A fitted model's guesses for materials that may not exist (not first-principles results)

ML-hybrid DFT (HSE06) run on CdGa2O6Pb (#148) finished: predicted smallest direct band-gap energy Eg,dir = 2.40 eV
ML-r²SCAN+rVV10 shifted to the HSE06 gap run on Sr4P2O (I4/mmm) finished: no(589 nm) = 2.89